K2LaAg(BO3)2 in P21/c
functional: ML-DFT-r2SCAN
B0: 58 GPa

ScPtSb in F-43m, Sn_{Sb} defect, growth conditions most conducive to defect formation
functional: ML-r2SCAN with HSE06 band edges
remark: further charges may be stable
ΔHf (EF = E_VBM + Eg/2): -0.69 eV

FeCo4Ge in C2/m
functional: ML-DFT-r2SCAN
plasma frequency: 5.35 eV

HgCd4Si5As10 in I-4
functional: ML-r2SCANh
static k value: 13.9

Ba12Pd6Ag in Im-3, (110) slab
functional: ML-DFT-r2SCAN
work function φ: 2.36 eV

Mo3Tc in P4/mmm, (001) slab
functional: ML-DFT-r2SCAN
work function φ: 3.84 eV

SiO2-Na2O-TiO2 glass (molar ratio 50.6:23.5:25.9)
functional: ML-r2SCAN+rVV10
remark: a learned potential made the glass
material density: 2.65 g/cm3

CuMgVO4 in Cmcm, N_{O} defect
functional: ML-DD-RSH-CAM
remark: further charges may be stable
E(0/-) - E_VBM: 2.16 eV

Sr13Si2 in P-1
functional: ML-DFT-r2SCAN
plasma frequency: 1.36 eV

Rh5Pd25Ba8 in I4/m, (001) slab
functional: ML-DFT-r2SCAN
surface energy σ: 1.04 J/m^2

Hf4C3Br2 in P-3m1, (10-10) slab
functional: ML-RPBE
hydrogen adsorption energy calculated with the RPBE functional: -0.56 eV

In0.125Ga0.875As0.8125P0.1875–Ge0.25Si0.75 heterointerface, (110) orientation, at the in-plane lattice constant of GaAs
functional: ML-HSE06 + SOC
remark: this method failed a lab check
conduction band offset Ec(Si0.75Ge0.25) − Ec(In0.125Ga0.875As0.8125P0.1875): -0.25 eV

PdPtCu4 in Cmcm
functional: ML-DFT-r2SCAN
heat of formation: -0.11 eV per atom

ZrFe4Co3Ru3W3 in Pm, (100) slab
functional: ML-RPBE
E_ads of CO (RPBE): -1.87 eV

ThSe in P63/mmc, Th migration by the interstitial mechanism, path: the easiest
functional: ML-r2SCAN+rVV10 on a learned potential's paths
activation barrier for hopping: 0.96 eV

amorphous Mg63Nb37 oxide
functional: ML-r2SCAN+rVV10
remark: a learned potential made the glass
formation energy: -2.93 eV per atom

InP0.375As0.625–In0.125Ga0.875As0.125Sb0.875 heterointerface, (001) orientation, at the in-plane lattice constant of AlSb
functional: ML-HSE06 + SOC
remark: this method failed a lab check
conduction band offset Ec(In0.125Ga0.875As0.125Sb0.875) − Ec(InAs0.625P0.375): 0.45 eV

SrZnIrO5 in C2/c
functional: ML-r2SCAN and HSE06
ε_inf: 6.78

TmAl7N8 in Cm, neutral Al vacancy, Al-rich
functional: ML-DFT-r2SCAN
E_f: 8.50 eV

Bi2O3-BaO-HfO2 glass (molar ratio 27.4:48.4:24.2)
functional: ML-r2SCAN+rVV10
remark: a learned potential made the glass
material density: 7.12 g/cm3

Pd (001) deposited on TiSi2 (001) (C49 type)
functional: ML-r2SCAN+rVV10
remark: this method failed a lab check
reversible work per unit area to separate the interface into two free surfaces: 4.74 J/m^2

Eu2AsI in R-3m
functional: ML-DFT-r2SCAN
B0: 32.2 GPa

TlMgPO4 in P21
functional: ML-DFT-r2SCAN
ε_inf: 3.02

Si0.375Ge0.625/Al0.5Ga0.5As0.9375P0.0625 on Ge(001)
functional: ML-HSE06 + SOC
remark: this method failed a lab check
valence band offset Ev(Si0.375Ge0.625) − Ev(Al0.5Ga0.5As0.9375P0.0625): 0.62 eV

Ni7InP2 in I4/mmm, (105) slab
functional: ML-DFT-r2SCAN
r²SCAN adsorption energy of N: -0.35 eV

GaAs0.5625Sb0.4375/In0.1875Al0.75Ga0.0625As on GaAs(110)
functional: ML-HSE06 + SOC
remark: this method failed a lab check
conduction band offset Ec(In0.1875Al0.75Ga0.0625As) − Ec(GaAs0.5625Sb0.4375): 0.03 eV

NdGaTe2 in R-3m
functional: ML-r2SCAN+rVV10
G: 23.7 GPa

Hf2Co7 in Fmmm
functional: ML-DFT-r2SCAN
plasma frequency: 3.20 eV

Rb2PdS2 in Immm, Pd–Rb antisite pair, charge: 0
functional: ML-DFT-r2SCAN
antisite pair formation energy (nearby sites): 2.95 eV

RbO3 in Aea2
functional: ML-PBE0
heat of formation: -0.63 eV per atom

rhombohedral RbTmS2 (0001)/cubic CoCr2O4 (110) interface
functional: ML-r2SCAN+rVV10 with HSE06 band edges
remark: 4f levels left out
valence band offset Ev(RbTmS2) − Ev(CoCr2O4): 1.98 eV

PdSn/ZnTe (110) contact
functional: ML-DFT-r2SCAN
interface energy per unit area: 0.87 J/m^2